# Machine-learning estimates for known or invented materials

As2CNO8 (space group P1) | ML-r2SCAN+rVV10 | K_0: 25.7 GPa
amorphous SiO2/HfO2 with a mixed-oxide dipole layer (75% Ba, 25% La) | ML-r²SCAN (remark: a learned potential made the glass; this method failed a lab check; the HfO2 is largely crystalline) | ΔV_T: -1.213 V
Fr3GeF7 (space group Cm) | ML-HSE | estimated energy gap: 6.51 eV
Cr(110)–B-ended Ta2B(001) interface | ML-r2SCAN+rVV10 (remark: this method failed a lab check) | work of separation W_sep: 4.84 J/m^2
Ba3SrCa4S8 (space group Cmc21) | ML-r²SCAN | K_0: 49.8 GPa
Cd3Hf/a-ZrO2 interface | ML-r²SCAN (remark: a learned potential made the glass; this method failed a lab check) | WF_eff: 3.72 eV
MgMoWSe4O (space group P-1) | ML-r2SCAN+rVV10 | electron band mass: 0.69 m0
scandium titanium tin oxide (Sc2TiSnO6) (space group P21/m) | ML-r2SCAN+rVV10 | ΔE_f: -3.17 eV/atom
TaMoSi2C5 (space group R3m), (0001) surface | ML-r²SCAN | surface energy γ: 1.32 J/m^2
Sc4MnS7 (space group C2/m), (100) surface, from the bulk band edges | ML-r²SCAN | E_vac − E_VBM: 5.46 eV
copper strontium oxide (CuSr7O8) (space group Cm), copper self-interstitial, in the growth that favours it most | ML-r2SCAN with HSE06 band edges (remark: further charges may be stable) | ΔH_f (E_F = E_VBM + E_g/2): 1.93 eV
a-Si0.53Sc0.41Y0.06O1.765 | an ML model of a learned potential | density ρ: 3.01 g/cc
P-4m2 CdZnTe2(112) [zincblende (110)] on P42/nmc HfO2(101) | ML-r2SCAN+rVV10 (remark: this method failed a lab check) | work of separation W_sep: 0.47 J/m^2
barium cadmium scandium oxide (BaCdSc2O5) (space group P4/mmm), (0 0 1) face | ML-r²SCAN | E_vac − E_VBM: 3.39 eV
AuZn5Pt4 intermetallic (space group P4/mmm) | ML-r²SCAN | plasma frequency: 7.16 eV
interface of Al0.5Ga0.5N with In0.375Al0.625N (substrate: GaN(0001)) | ML-HSE06 + spin-orbit coupling (remark: this method failed a lab check) | conduction band step from Al0.5Ga0.5N to In0.375Al0.625N: -1.00 eV